Predictions of a model fitted to DFT for possibly hypothetical materials (not first-principles results):

Crystal; Theory; Remark; Hole barrier from the first layer into the second [eV]
Ga₀.₅₆₂₅Al₀.₄₃₇₅As/GaP₀.₀₆₂₅As₀.₉₃₇₅, strained to GaAs (001); ML-HSE06+SOC; this method failed a lab check; -0.24